Estimated by a model fitted to DFT

formula, theory, remark, work of separation (WoS) [J/m^2]
cubic Nb3Sn(111) deposited on cubic Cs2PtCl6(111), ML-estimated r2SCAN+rVV10, this method failed a lab check: work of separation, 1.47
Pnma Sr3SiO(010) on I4/mmm Sr4P2O(001), ML-estimated r2SCAN+rVV10, -, 1.13